* BaPtGa6 (P-6m2): ML-r2SCAN predicted band gap 0.00 eV
* amorphous germanium zirconium oxynitride (Zr/(Ge+Zr) = 0.1, N/(N+O) = 0.29): ML-r2SCAN with HSE06's shift (remark: a learned potential made the glass; this method failed a lab check) predicted Tauc gap 3.63 eV
* Sr3GaN3 (P6_3/m), point defect Y_Sr: ML-r2SCAN with HSE06 band edges (remark: further charges may be stable) transition level above valence band (+1/0) 1.39 eV
* La2Pt8Ge (Amm2): ML-r2SCAN plasma frequency 3.46 eV
* Hg2PuF8 (C2): ML-r2SCAN formation energy -2.62 eV per atom
* Li4Ga3Ge3O12Br (P-43n): ML-r2SCAN mean electron effective mass 0.45 electron masses
* WGa2 (P-1): ML-r2SCAN predicted band gap 0.00 eV
* Ca2AlGeP (P2_1/m): ML-r2SCAN bulk modulus 45.2 GPa